Properties predicted by machine learning for possibly hypothetical materials (not first-principles results)

When Ta$_2$Co on top of Ge (111) is calculated with ML-r2SCAN with HSE06 band edges (remark: this method failed a lab check), the Φ$_{Bn}$ is 0.6 eV.
When amorphous indium tungsten zinc oxide (In$_{0.66}$W$_{0.24}$Zn$_{0.1}$O$_{1.81}$) is calculated with ML-r2SCAN (remark: a learned potential made the glass), the static relative permittivity is 16.
When K$_6$Ba$_9$Ga$_{13}$Sn$_9$Ge$_{13}$Bi$_{20}$ in I4/mmm, #139 is calculated with ML-r2SCAN+rVV10, the shear modulus is 20 GPa.
We ran ML-r2SCAN+rVV10 on C$_{16}$H$_{24}$Cl$_2$N$_4$O$_2$S$_2$ in P$\bar{1}$, #2 and found that its m$_e$* is 5 mₑ.
When the (211) surface of intermetallic ZrCuAgAl in F$\bar{4}$3m, #216 is calculated with ML-r2SCAN, the work function Φ is 4.0 eV.
When K$_2$GdF$_5$ (potassium gadolinium fluoride) in Pnma, #62 is calculated with ML-r2SCAN, the shear modulus is 22 GPa.
We ran ML-HSE06 on a missing I atom in Fr$_3$Ca$_2$I$_2$Br$_5$ in I4/mmm, #139 (remark: further charges may be stable) and found that its acceptor ionization energy (-1/0) is 4.6 eV.
We ran an ML model of a dielectric-dependent hybrid + spin-orbit coupling on a LaSc$_{0.5}$Al$_{0.5}$O$_3$/Ca$_{0.5}$Ba$_{0.5}$SnO$_3$ heterostructure, pseudomorphic on SrTiO$_3$(001) (remark: this method failed a lab check) and found that its E$_c$(second layer) - E$_c$(first layer) is -2.8 eV.
When a-Zn-Si-O (cation ratio Zn:Si = 81:19) is calculated with ML-r2SCAN (remark: a learned potential made the glass), the static relative permittivity is 11.
When a SrTiO$_3$ (100) [Pm$\bar{3}$m]/SrTe (100) [Fm$\bar{3}$m] junction is calculated with ML-r2SCAN+rVV10 with HSE06 band edges, the E$_v$(film) - E$_v$(substrate) is -2.7 eV.
When a-Si$_{22.8}$Al$_{8.3}$Y$_{5.1}$O$_{60}$N$_{3.8}$ is calculated with ML-r2SCAN (remark: a learned potential made the glass), the estimated band gap E$_g$ including band-tail states is 4.2 eV.
We ran ML-r2SCAN on a-Ga-Hf-S (22 at.% Hf and 17 at.% S, balance Ga) (remark: a learned potential made the glass) and found that its static relative permittivity is 18.
When the (001) surface of NpTaIr in P4/nmm is calculated with ML-r2SCAN+rVV10, the surface energy γ is 1.9 J/m^2.
When the (101) surface of C$_4$H$_7$N$_2$O$_3$PZn in P2$_1$2$_1$2$_1$, #19 (from the bulk band edges) is calculated with ML-r2SCAN, the ionization potential is 6.4 eV.
We ran ML-r2SCAN+rVV10 on a 1T-TaSe$_2$ contact to monolayer ZrNCl and found that its work of adhesion W$_{adh}$ for rigid separation is 0.2 J/m^2.
When Al$_4$SiC$_4$ in P6$_3$cm, #185 is calculated with ML-r2SCAN, the average linear thermal expansion coefficient at 300 K is 5 ×10⁻⁶ K⁻¹.